Surrogate-model predictions

## SiC [F-43m], 0 state of Bi in interstitial configuration, 3C
ML-estimated HSE06 results
kinetic barrier to long-range diffusion: 1.85 eV